Estimates for ideal, clean interfaces

Formula  Theory  Remark  Interfacial work of separation [J/m^2]
Co$_{2}$MnSi(110)/AlGaAs$_{2}$(001) [zincblende (100)] stack  ML-estimated r2SCAN+rVV10  this method failed a lab check: work of separation  1.7
ZrTe(11$\bar{2}$0)/PrCd(110) stack  ML-estimated r2SCAN+rVV10  -  1.57
I4/mcm TiSb2(112) on Fm-3m Pt(111)  ML-estimated r2SCAN+rVV10  -  3.26
hexagonal NbN(10$\bar{1}$2)/FePt(001) stack  ML-estimated r2SCAN+rVV10  -  3.98